Calculated results with some random noise added

Q: What does approximate HSE06 give for N on the P sublattice adjacent to the P vacancy in zinc-blende GaP (remark: N_P–v_P(-3) can rearrange into a lower defect; N_P–v_P can rearrange into a lower defect)?
A: The thermodynamic charge transition level (-1/-3) from the valence band is 1.94 eV.

Task: estimate the approximate HSE06 result for the H_i defect paired with one O atom in an interstitial position at nearest-neighbour distance in α-Al2O3 (R-3c) (remark: the host may rearrange around H_i–O_i(-3)).
Answer: ε(-1/-3) − E_V 6.25 eV

Task: estimate the approximate HSE06 result for S on O's site in baddeleyite-type HfO2.
Answer: E(+2/0) − E_VBM 2.31 eV

Task: estimate the approximate HSE06 result for the nearest-neighbour pair of an empty Zn lattice site and the S-on-O substitution in zincite (ZnO) (remark: S_O–v_Zn can rearrange into a lower defect).
Answer: E(0/-2) − E_VBM 1.79 eV

Q: What does approximate HSE06 give for Sc on Si's site next to interstitial C in 4H-SiC (remark: Sc_Si–C_i(+3) can rearrange into a lower defect; Sc_Si–C_i(+3) may not be converged)?
A: The transition level above valence band (+3/+1) is 0.08 eV.

Q: What does approximate HSE06 give for the nearest-neighbour pair of a single Ca atom replacing La and Ca on the La sublattice in rhombohedral LaAlO3?
A: The energy of the +1/0 transition above the valence band top is -0.1 eV.

Task: estimate the approximate HSE06 result for a nearest-neighbor pair of a vacancy on the oxygen site and aluminum substituting for silicon in low quartz (SiO2).
Answer: +1/-1 level relative to the VBM 4.45 eV

Task: estimate the approximate HSE06 result for the Mo_In-Zr_In pair in bixbyite In2O3.
Answer: transition level above valence band (+3/+2) 1.95 eV